Predictions of a model fitted to DFT for known or invented materials:

ScAg on AlGaSb2(001) by ML-r2SCAN with HSE06 band edges (remark: this method failed a lab check) => n-type Schottky barrier height 0.23 eV
Ge(111)–LaRu$_2$ interface by ML-r2SCAN with HSE06 band edges (remark: this method failed a lab check) => n-type Schottky barrier height 0.53 eV
N-terminated diamond(001)–YGa$_2$ interface by ML-r2SCAN with HSE06 band edges (remark: this method failed a lab check) => n-type Schottky barrier height 3.42 eV
diamond(001)–Pd$_2$B interface by ML-r2SCAN with HSE06 band edges (remark: this method failed a lab check) => n-type Schottky barrier height 4.42 eV
BeTe(001)–LaSn$_3$ interface by ML-r2SCAN with HSE06 band edges (remark: this method failed a lab check) => n-type Schottky barrier height 1.54 eV
Hf2Ni on c-BN(110) by ML-r2SCAN with HSE06 band edges (remark: this method failed a lab check) => n-type Schottky barrier height 3.25 eV
CaSn3 on GaAs(110) by ML-r2SCAN with HSE06 band edges (remark: this method failed a lab check) => n-type Schottky barrier height 0.69 eV
ScAg4 on Ge(001) by ML-r2SCAN with HSE06 band edges (remark: this method failed a lab check) => n-type Schottky barrier height 0.28 eV
AlAs(001)–La$_5$Si$_3$ interface by ML-r2SCAN with HSE06 band edges (remark: this method failed a lab check) => n-type Schottky barrier height 0.44 eV
β-Ga$_2$O$_3$(001)–Mo$_3$Ge interface by ML-r2SCAN with HSE06 band edges (remark: this method failed a lab check) => n-type Schottky barrier height 0.50 eV
Sc5Si3 on Si(110), with segregated Pt by ML-r2SCAN with HSE06 band edges (remark: this method failed a lab check) => n-type Schottky barrier height 0.37 eV
6H-SiC(000$\bar{1}$)–α-FeSi$_2$ interface by ML-r2SCAN with HSE06 band edges (remark: this method failed a lab check) => n-type Schottky barrier height 0.86 eV
GaN(000$\bar{1}$)–Mo interface by ML-r2SCAN with HSE06 band edges (remark: this method failed a lab check) => n-type Schottky barrier height 1.06 eV
F-terminated diamond(111)–NiAs interface by ML-r2SCAN with HSE06 band edges (remark: this method failed a lab check) => n-type Schottky barrier height 1.16 eV
Be5Au on AlAs(001) by ML-r2SCAN with HSE06 band edges (remark: this method failed a lab check) => n-type Schottky barrier height 0.89 eV
c-BN(001)–Hf$_5$Ge$_3$ interface by ML-r2SCAN with HSE06 band edges (remark: this method failed a lab check) => n-type Schottky barrier height 3.14 eV